NdSbS3 (space group R3m, rhombohedral) | ML-r2SCAN and r2SCAN+rVV10 | electronic dielectric constant: 9.2
PtSn on an AlGaSb2(110) substrate | ML-r2SCAN with HSE06 band edges (remark: this method failed a lab check) | n-SBH: 0.48 eV
cubic SrO(100)/monoclinic YTaO4(001) interface | ML-r2SCAN+rVV10 with HSE06 band edges | valence band lineup (SrO measured from YTaO4): 1.35 eV
Ba3Sn3N4 (space group P21, monoclinic) | ML-r²SCAN | E_form: -0.53 eV atom⁻¹
RbTaS3 (space group Cmc21, orthorhombic) | ML-r²SCAN | r2SCAN high-frequency relative permittivity: 6.26
amorphous SiO2/HfO2 stack with an oxide layer whose cations are 75% niobium and 25% titanium | ML-r²SCAN (remark: a learned potential made the glass; this method failed a lab check; the HfO2 is largely crystalline) | ΔVt: -0.198 V
Cu3Au(111) in contact with MnP-structured NiGe(210) | ML-r2SCAN+rVV10 (remark: this method failed a lab check) | work of interfacial separation per unit area: 2.42 J m⁻²
HgCuF4 (space group I4/mcm, tetragonal), (211) surface plane, from the bulk band edges | ML-HSE06 | ionisation energy: 9.17 eV
a-Al68H32 (at.%, density 2.129 g/cm³) | ML-r2SCAN+rVV10 (remark: a learned potential made the glass) | energy of formation ΔE_f: 0.05 eV atom⁻¹
CuNO3 (space group R-3c) | ML-r²SCAN | K_0: 77 GPa
ScPdBi (space group F-43m, cubic) | ML-r2SCAN+rVV10 (remark: without LO-TO splitting) | ω_max(Γ): 197 1/cm
C12H10CdTa2O8 (space group P2/c, monoclinic) | ML-r2SCAN+rVV10 | rigidity modulus: 10.8 GPa